Machine-learning estimates, not calculations

I-42d AgInS2(101) on I41/amd HfSiO4(100) was studied in ML-estimated r2SCAN+rVV10, where its work per unit area to separate the interface into two free surfaces equals 0.48 J/m^2. Within ML-estimated r2SCAN+rVV10, the hexagonal Tc(10-10)/tetragonal AuBr(001) interface (remark: this method failed a lab check: work of separation) is found to have a work per unit area to separate the interface into two free surfaces of 0.9 J/m^2. LiCl(110) covered by Ir(001) was studied in ML-estimated r2SCAN+rVV10 (remark: this method failed a lab check: a work of adhesion's change between two substrates), where its reversible work per unit area to separate the interface into two free surfaces equals 0.71 J/m^2. Within ML-estimated r2SCAN+rVV10, MgWO4(010) covered by V(110) (remark: this method failed a lab check: a work of adhesion's change between two substrates) is found to have a reversible work per unit area to separate the interface into two free surfaces of 2.44 J/m^2. Within ML-estimated r2SCAN+rVV10, the tetragonal CoGa3(111)/hexagonal WN(0001) interface is found to have a work per unit area to separate the interface into two free surfaces of 4.33 J/m^2. the monoclinic InTaO4(010)/orthorhombic ZrO2(110) interface was studied in ML-estimated r2SCAN+rVV10, where its work per unit area to separate the interface into two free surfaces equals 1.88 J/m^2. Within ML-estimated r2SCAN+rVV10, the tetragonal NbIr(100)/tetragonal TaAs(103) interface is found to have a work per unit area to separate the interface into two free surfaces of 3.6 J/m^2. Within ML-estimated r2SCAN+rVV10, P63mc AlN(0001)A on P63/m Ba4Ta2O9(0001) is found to have a work per unit area to separate the interface into two free surfaces of 1.5 J/m^2. Within ML-estimated r2SCAN+rVV10, the tetragonal CdGeAs2(110)/orthorhombic Bi2Al4O9(100) interface is found to have a work per unit area to separate the interface into two free surfaces of 0.67 J/m^2. ZnF2(100) covered by Ir(111) was studied in ML-estimated r2SCAN+rVV10 (remark: this method has passed no lab check, and failed one on pairs that react), where its reversible work per unit area to separate the interface into two free surfaces equals 0.51 J/m^2. Within ML-estimated r2SCAN+rVV10, P-6m2 WC(11-20) on R-3 ZnPtF6(01-12) (remark: this method failed a lab check: work of separation) is found to have a work per unit area to separate the interface into two free surfaces of 3.46 J/m^2. the cubic Bi2Ru2O7(100)/W(100) [Im-3m] interface was studied in ML-estimated r2SCAN+rVV10, where its work per unit area to separate the interface into two free surfaces equals 4.54 J/m^2. Within ML-estimated r2SCAN+rVV10, the cubic Y2C3(110)/monoclinic Ni3Sn4(001) interface is found to have a work per unit area to separate the interface into two free surfaces of 1.95 J/m^2. Cmcm ZrSi2(021) on P6/mmm TiB2(10-12) was studied in ML-estimated r2SCAN+rVV10, where its work per unit area to separate the interface into two free surfaces equals 2.91 J/m^2. Within ML-estimated r2SCAN+rVV10, the orthorhombic Pd7Se4(010)/tetragonal Ag4SiO4(111) interface (remark: this method failed a lab check: work of separation) is found to have a work per unit area to separate the interface into two free surfaces of 1.62 J/m^2. the tetragonal VNi3(001)/cubic Rb2O(111) interface was studied in ML-estimated r2SCAN+rVV10 (remark: this method failed a lab check: work of separation), where its work per unit area to separate the interface into two free surfaces equals 0.59 J/m^2.